Compound	Symmetry	Case	Functional	Remark	Result
RhCu6Sb5	Immm	-	ML-r²SCAN	-	predicted E_gap 0.0 eV
HoPSe3	R3m	-	ML-HSE	4f levels left out	predicted E_gap 1.4 eV
PrTl6Y7Zn2	P-31c	yttrium hopping between interstitial positions, path: the easiest	ML-r2SCAN on a learned potential's paths	-	migration energy 0.7 eV
Sr5Pt2Ga5	C2/m	(010) surface	ML-r²SCAN	-	work function φ 2.9 eV
amorphous Sn35Si24Ga21In20 oxide	-	-	ML-r2SCAN+rVV10	a learned potential made the glass	formation energy per atom -2.1 eV/atom
C11Hf2Ru12Th4	P3m1	-	ML-DFT-LDA	-	elastic shear modulus 111 GPa
Ba5HfN6Zr	P-1	-	ML-r²SCAN	-	electronic part of the relative permittivity at the r²SCAN level 6.3
amorphous Ta2O5/Ge insulator-semiconductor interface	-	-	ML-r2SCAN with hybrid band edges	a learned potential made the glass; this method failed a lab check	electron injection barrier 1.6 eV
Zn3GaCoIr	I-42d	-	ML-r2SCAN+rVV10	-	incompressibility 148 GPa
Hg2InZr5(110) surface	I4/mmm	-	ML-r²SCAN	-	surface energy γ 1.6 J/m2
AlGaN2 (000-1) contacted by ZrCu5	-	-	ML-r2SCAN with HSE06 band edges	this method failed a lab check	ΦBn 2.0 eV
orthorhombic CaBr2 (010) on top of cubic BaSnO3 (110)	-	-	ML-r2SCAN+rVV10	this method failed a lab check	work per unit area to separate the interface into two free surfaces 1.1 J/m2
C7Nb8Zr3	P-3m1	-	ML-r²SCAN	-	predicted E_gap 0.0 eV
R-3m KPrS2(0001) on I-42d AgAlTe2(101)	-	-	ML-r2SCAN+rVV10 with HSE06 band edges	4f levels left out	VBO (KPrS2 − AgAlTe2) 1.3 eV
HfNTa	P-3m1	-	ML-r²SCAN	-	resistivity ρ at 300 K 27 μΩ-cm
MoNiO6Ti	C2/c	-	ML-r2SCAN+U	-	incompressibility 158 GPa
CaCd4SeTe4	Pm-3m	-	ML-r²SCAN	-	elastic shear modulus 15 GPa
antifluorite Ir2P (110) on top of zinc-blende ZnTe (110), fit 2	-	-	ML-r2SCAN+rVV10	this method failed a lab check	work per unit area to separate the interface into two free surfaces 1.6 J/m2
Ca3F40SnTi8	Cm	-	ML-PBE0	-	heat of formation -3.6 eV/atom
YAl8InRh2	C2/m	-	ML-PBEsol + spin-orbit coupling	-	resistivity ρ at 300 K 24 μΩ-cm
TiWC2	R-3m	neutral C vacancy, C-rich	ML-r²SCAN	-	E_form -0.3 eV
Im-3m Cr(111) on F-43m BP(100)	-	-	ML-r2SCAN+rVV10	this method failed a lab check	work per unit area to separate the interface into two free surfaces 4.0 J/m2
MoSi2 (110)/1L Sb2Te3	-	-	ML-r2SCAN+rVV10	-	energy per unit area to separate the interface into unrelaxed slabs 1.2 J/m2
NiAl(110) on CaZrO3(001) (orthorhombic perovskite structure)	-	-	ML-r2SCAN+rVV10	this method failed a lab check	reversible work per unit area to separate the interface into two free surfaces 1.4 J/m2